Estimated by a model fitted to DFT

Within surrogate r2SCAN+rVV10, Im-3m Na(110) on P-3m1 Zr5Te6(11-20) is found to have an interface separation energy of 0.86 J m-2.
Within surrogate r2SCAN+rVV10, a nickel(II) sulfide (11-20) (R3m)/zirconium monotelluride (10-10) (P-6m2) stack is found to have an interface separation energy of 0.43 J m-2.
Within surrogate r2SCAN+rVV10, P213 CoSi(111) on Pm-3m Ti3InN(111) is found to have an interface separation energy of 4.52 J m-2.
Within surrogate r2SCAN+rVV10, the rhenium(0001)–FeB-type titanium monosilicide (210) interface (remark: this method has passed no lab check, and failed one on pairs that react) is found to have a work of interfacial separation per unit area of 4.23 J m-2.
Within surrogate r2SCAN+rVV10, a tungsten carbide (10-10) (P-6m2)/triiron aluminide (110) (Fm-3m) stack is found to have an interface separation energy of 5.09 J m-2.
a zirconium disilicide (001) (Cmcm)/pentatitanium trisilicide (10-10) (P6<sub>3</sub>/mcm) stack was studied in surrogate r2SCAN+rVV10, where its interface separation energy equals 3.84 J m-2.
Within surrogate r2SCAN+rVV10, a pentatungsten trisilicide (100) (I4/mcm)/ruthenium(10-11) (P6<sub>3</sub>/mmc) stack is found to have an interface separation energy of 3.81 J m-2.
Pnma NiGe(101) on R-3m Sb(0001) was studied in surrogate r2SCAN+rVV10, where its interface separation energy equals 1.28 J m-2.
Within surrogate r2SCAN+rVV10, a platinum manganese (101) (P4/mmm)/PrHg(111) (Pm-3m) stack is found to have an interface separation energy of 2.59 J m-2.
Na(110) on Ti-ended Ti2GaC(0001) (211 MAX structure) was studied in surrogate r2SCAN+rVV10 (remark: this method has passed no lab check, and failed one on pairs that react), where its work of interfacial separation per unit area equals 1.39 J m-2.
a Ba<sub>3</sub>SnO(100) (Pm-3m)/Ru<sub>5</sub>Si<sub>3</sub>(110) (Pbam) stack was studied in surrogate r2SCAN+rVV10, where its interface separation energy equals 2.24 J m-2.
Within surrogate r2SCAN+rVV10, a niobium arsenide (103) (I4<sub>1</sub>md)/bismuth metasilicate (110) (Cmc2<sub>1</sub>) stack (remark: this method failed a lab check: work of separation) is found to have an interface separation energy of 0.54 J m-2.